Machine-learning estimates, not calculations

At the ML-estimated r²SCAN+rVV10 level, the tetragonal CoF2(101)/trigonal MgI2(0001) interface shows a work of separation (WoS) of 0.26 J m⁻².
According to ML-estimated r²SCAN+rVV10, Pm-3m TbZn(110) on Pm-3m AuZn(111) has a work of separation (WoS) of 2.71 J m⁻².